Ca3NbN3 (Cmcm) (at 300 K) was studied in ML-r2SCAN meta-GGA, where its kL (no isotope scattering) equals 6.3 W m-1 K-1.
Within ML-r2SCAN meta-GGA, amorphous Fe62Zr16Ca13Mg9 oxynitride with 28% N (remark: a learned potential made the glass) is found to have a static relative permittivity of 17.2.